YMo2N3 (P2/m, no. 10) / ML-r2SCAN / shear modulus G: 161 GPa
Ca2BiF (P2_1/c, no. 14), Pb atom occupying a Bi lattice site / ML-HSE06 (remark: further charges may be stable) / transition level ε(−1/0) measured from the VBM: 0.43 eV
Fm-3m Li2S(110) on Fm-3m NaCl(110), fit 3 / ML-r2SCAN+rVV10 (remark: this method failed a lab check) / work of separation (WoS): 0.72 J m-2
ZnH2C4O4 (C2/c, no. 15), Eu atom occupying a Zn lattice site / an ML model of the study of a defect (r2SCAN, against HSE06's band edges) (remark: further charges may be stable) / defect formation energy E_f (E_F at midgap, most favorable chemical potentials): 1.75 eV
Ga6FeSn2Ru2 (Pm, no. 6) / ML-r2SCAN / enthalpy of formation: -0.14 eV/atom
crystalline IrTa gate on a-HfO2 / ML-r2SCAN (remark: a learned potential made the glass; this method failed a lab check) / effective gate work function φ_m,eff: 4.16 eV
AlP (100) on top of TbPO4 (110) / ML-r2SCAN+rVV10 (remark: this method failed a lab check) / work of separation (WoS): 0.91 J m-2
Fm-3m Co2FeAl(111) on P42/mnm MoO2(100) / ML-r2SCAN+rVV10 (remark: this method failed a lab check) / work of separation (WoS): 2.46 J m-2
YSi3C2S2 (P3m1, no. 156), neutral S-site vacancy, μ_S at the S-rich limit / ML-r2SCAN / E_f: 3.46 eV
Ni2B/Si (100) Schottky contact, with segregated Al / ML-r2SCAN with HSE06 band edges (remark: this method failed a lab check) / Φ_Bn: 0.56 eV
Ta3S4 (P63/m), Ta and S on each other's sites, charge: 0 / ML-r2SCAN / close anti-site pair energy: 7.94 eV
rhombohedral BaTiO3 (11-20) on top of BiTaO4 (010) / ML-r2SCAN+rVV10 (remark: this method failed a lab check) / work of separation (WoS): 0.81 J m-2
La3Ag3Bi4(211) (I-43d, no. 220) / ML-r2SCAN / surface energy: 0.84 J m-2
In0.8125Ga0.1875As/GaAs0.4375Sb0.5625 on InAs(001) / ML-HSE06+SOC (remark: this method failed a lab check) / valence band offset E_v(first layer) − E_v(second layer): -0.42 eV
Sr2Zr8Sc3Ni3Sn2 (Fddd, no. 70) / ML-r2SCAN / bulk modulus B_0: 71 GPa
AlGaAs (Al content 81.25%)/GeSn (Sn content 6.25%) heterostructure, pseudomorphic on InP(110) / ML-HSE06+SOC (remark: this method failed a lab check) / conduction band offset E_c(second layer) − E_c(first layer): -0.68 eV